{"formula": "BaGeSiS4", "sg": "P21/m", "case": "As on Ge's site, in the growth that favours it most", "xc": "ML-r2SCAN+rVV10 with HSE06 band edges", "remark": "further charges may be stable", "formation energy with Fermi level in mid gap [eV]": 1.24}
{"formula": "CrMnInC", "sg": "P-3m1", "xc": "ML-r²SCAN", "shear modulus [GPa]": 87}
{"formula": "β-AlGaO3/β-(In0.125Ga0.875)2O3, pseudomorphic on β-Al0.5Ga1.5O3(001)", "xc": "an ML model of a dielectric-dependent hybrid + spin-orbit coupling", "remark": "this method failed a lab check", "hole barrier from the first layer into the second [eV]": -0.16}
{"formula": "Cs2Y2(Te4O10)(TeO3)2", "sg": "P-1", "case": "(010) slab, from the bulk band edges", "xc": "ML-r²SCAN", "ionization energy [eV]": 5.68}
{"formula": "Y", "sg": "Fd-3m", "case": "isolated Sb solute atom", "xc": "ML-r²SCAN", "heat of solution from its element [eV]": -2.35}
{"formula": "Sr2Pb3Si3O11", "sg": "P-6", "case": "(11-20) surface, from the bulk band edges", "xc": "ML-r²SCAN", "ionization energy [eV]": 5.55}
{"formula": "Ta4SiSb2", "sg": "I4/mcm", "case": "(101) slab", "xc": "ML-RPBE", "adsorption energy of C by RPBE [eV]": 1.45}
{"formula": "La3Rh2Ga3", "sg": "C2/m", "xc": "ML-r²SCAN", "bulk modulus [GPa]": 71}
{"formula": "glassy 59.2ZnO·18.3In2O3·22.5SiO2", "xc": "ML-r2SCAN+rVV10", "remark": "a learned potential made the glass", "density [g/cm³]": 5.37}
{"formula": "Lu3CuO5", "sg": "P-6m2", "case": "at T = 300 K", "xc": "ML-r²SCAN", "isotopically pure lattice thermal conductivity [W/(m K)]": 9.1}
{"formula": "glassy Si0.68Ba0.32O0.672N0.672", "xc": "ML-r²SCAN", "remark": "a learned potential made the glass", "static dielectric constant": 10.6}
{"formula": "Al5Cu3Si2Mo5Pd5", "sg": "I-4m2", "xc": "ML-r²SCAN", "shear modulus [GPa]": 83}
{"formula": "glassy Ti0.78Al0.22O1.544N0.231", "xc": "ML-r2SCAN+rVV10", "remark": "a learned potential made the glass", "Young's modulus [GPa]": 145}
{"formula": "Ir", "sg": "Fm-3m", "case": "dilute Mn solute", "xc": "ML-r²SCAN", "heat of solution from its element [eV]": -0.92}
{"formula": "InAlN (12.5% In)/AlGaN (43.75% Al), pseudomorphic on AlN(0001)", "xc": "ML-HSE06 + spin-orbit coupling", "remark": "this method failed a lab check", "electron barrier from the first layer into the second [eV]": -0.04}
{"formula": "cubic barium stannate (110)/rhombohedral Bi2Te2S (0001) interface", "xc": "ML-r2SCAN+rVV10 with HSE06 band edges", "valence offset (film less substrate) [eV]": -2.19}
{"formula": "Al2ZnCuO5", "sg": "Aea2", "case": "O diffusion via vacancies, ion charge: -2, path: the easiest", "xc": "ML-HSE06 on a learned potential's paths", "migration barrier [eV]": 0.87}
{"formula": "Ba2YSbO6", "sg": "P21/c", "case": "V on Y's site, in the growth that favours it most", "xc": "ML-r2SCAN with HSE06 band edges", "remark": "further charges may be stable", "formation energy with Fermi level in mid gap [eV]": 0.79}
{"formula": "Ni3O4", "sg": "C222", "xc": "ML-r²SCAN", "formation energy [eV/atom]": -1.09}
{"formula": "ErZr3CuNi16Ag3", "sg": "P3m1", "xc": "ML-r²SCAN", "formation energy [eV/atom]": -0.25}
{"formula": "CaF2", "sg": "P4_2/mnm", "case": "(110) slab", "xc": "ML-r2SCAN+rVV10", "ionization energy [eV]": 8.56}
{"formula": "GeSe2", "sg": "Pna2_1", "case": "F_Se defect, under the most favorable growth conditions for the defect", "xc": "ML-r2SCAN+rVV10 with HSE06 band edges", "remark": "further charges may be stable", "formation energy with Fermi level in mid gap [eV]": 1.15}
{"formula": "LiBe4BN4", "sg": "R-3m", "xc": "ML-r²SCAN", "mean electron effective mass [m_e]": 0.61}
{"formula": "KAgSn", "sg": "I4/mmm", "case": "(103) surface", "xc": "ML-BEEF-vdW, on RPBE's structures", "adsorption energy of OOH by BEEF-vdW [eV]": 2.56}
{"formula": "Cd0.9375Mg0.0625Se0.5625Te0.4375/Hg0.5Mg0.5Se0.625Te0.375 on GaAs0.0625Sb0.9375(001)", "xc": "ML-HSE06 + spin-orbit coupling", "remark": "this method failed a lab check", "electron barrier from the first layer into the second [eV]": -0.20}
{"formula": "Y3ONSe2", "sg": "C2/m", "xc": "ML-r²SCAN", "electronic permittivity": 5.87}
{"formula": "NbNiSn", "sg": "F-43m", "xc": "ML-r²SCAN", "remark": "without LO-TO splitting", "highest zone-center phonon frequency [cm-1]": 221}
{"formula": "zinc oxide (000-1) contacted by YSn3", "xc": "ML-r²SCAN", "interface energy [J/m²]": -1.96}
{"formula": "Co2Nb5Zn3N2", "sg": "I4/mmm", "xc": "ML-r²SCAN", "estimated band gap [eV]": 0.00}
{"formula": "SrCu6Sb4", "sg": "I4/mmm", "xc": "ML-r²SCAN", "estimated band gap [eV]": 0.00}
{"formula": "TlGeTa2Te2", "sg": "P6_3/mmc", "xc": "ML-r2SCAN+rVV10", "shear modulus [GPa]": 31.5}
{"formula": "glassy Te51Se49", "xc": "ML-r2SCAN+rVV10", "remark": "a learned potential made the glass", "formation energy [eV/atom]": 0.09}